# Estimates from a network trained on simulations (not calculations)

SrIn2As2 [P63/mmc], Sr and In on each other's sites, charge: 0
functional: ML-r2SCAN
formation energy of a close antisite pair: 2.43 eV

non-crystalline Ga2O3-TiO2-La2O3 (24.6 mol% TiO2 and 9.6 mol% La2O3, balance Ga2O3)
functional: ML-r2SCAN with HSE06's shift
remark: a learned potential made the glass; this method failed a lab check
estimated E_Tauc: 4.25 eV

Bi7Mo8HgTe8O48 [C2]
functional: ML-HSE06
estimated band gap Eg: 1.40 eV

Al9Mg7Sr2BaCsN16 [P1]
functional: ML-DD-r2SCANH with spin-orbit coupling
estimated band gap Eg: 4.40 eV

InZnSbTe [Pca2_1], at 300 K
functional: ML-r2SCAN
isotopically pure lattice thermal conductivity: 6.8 W/mK

beryllium selenide BeSe [P6_3mc], (21-31) face, from the bulk band edges
functional: ML-HSE06
IP: 6.36 eV

a-SiO2/a-HfO2 interface with NdO_x interlayer (Nd dose 3.6×10¹⁴ cm⁻²)
functional: ML-r2SCAN
remark: a learned potential made the glass; this method failed a lab check; the HfO2 is largely crystalline
ΔVT: -0.574 V

bilayer ZrTiTe4
functional: ML-r2SCAN+rVV10
remark: this method failed a lab check
work of adhesion (Wad): 0.343 J/m^2

VS2/GeS monolayer
functional: ML-r2SCAN+rVV10 with HSE06 band edges
remark: this method failed a lab check
n-type SBH: 2.09 eV

thallium protactinium neptunium oxide Tl2PaNpO6 [I4/mmm]
functional: ML-r2SCAN
effective mass of electrons: 12.4 m0

PbNb gate on a-Al2O3
functional: ML-r2SCAN
remark: a learned potential made the glass; this method failed a lab check
metal gate effective work function: 4.31 eV

copper germanide Cu20Ge7 [R-3], (11-23) face
functional: ML-r2SCAN+rVV10
workfunction: 4.80 eV